# Surrogate-model predictions for real and hypothetical materials (not calculations)

We ran ML-r²SCAN, against HSE06's band edges on interstitial Sb in AlNbO4 (P-1) and found that its depth of the defect's deepest level from the nearer band edge is 2.2 eV.
We ran ML-r²SCAN, against HSE06's band edges on a gold interstitial in MgAl$_{2}$GeN$_{4}$ (I-42m, tetragonal) and found that its depth of the defect's deepest level from the nearer band edge is 1.0 eV.
We ran ML-r²SCAN+rVV10 on Sr$_{3}$LaScS$_{6}$ (P-3m1, trigonal) (at 300 K) and found that its frequency at 90% cumulative lattice thermal conductivity is 140 1/cm.
When Ni3P2S8 (P-3m1) is calculated with ML-r²SCAN shifted to the HSE06 gap + SOC, the birefringence in the long-wavelength limit is 0.16.
We ran ML-r²SCAN+rVV10 on Sr$_{6}$Zn$_{3}$Ag$_{2}$Bi$_{2}$Rh$_{2}$ (P4/mmm, tetragonal) and found that its density of states at the Fermi energy is 0.33 per eV per atom.
We ran ML-r2SCAN on Nb$_{3}$Si$_{2}$S$_{6}$ (P6$_{3}$/mcm, hexagonal) and found that its mean imaginary part of the interband dielectric function from 800 to 2500 nm is 5.
We ran ML-r2SCAN on Zr$_{3}$Al$_{5}$ (Cmcm, orthorhombic) and found that its mean imaginary part of the interband dielectric function from 800 to 2500 nm is 34.
When RuZn3 (I4/mmm) is calculated with ML-r2SCAN, the C$_{abs}$/V of a small sphere in water (400–700 nm) is 11 μm²/μm³.
When TaMn4Ir5 (P4/mmm) is calculated with ML-r2SCAN, the Pugh's ductility index (B/G) is 2.0.
We ran ML-r2SCAN on RbLaIn$_{2}$SbAuS$_{7}$ (P-1, triclinic) and found that its electron Fröhlich parameter α$_{e}$ is 2.1.
We ran ML-r²SCAN+rVV10 shifted to the HSE06 gap on calcium bromide (P4/n, tetragonal) and found that its birefringence in the long-wavelength limit is 0.015.
We ran ML-r²SCAN shifted to the HSE06 gap on Li$_{3}$In$_{2}$SiAg$_{2}$SbS$_{10}$ (P-1, triclinic) and found that its estimated offset of the absorption onset above the band gap is 0.17 eV.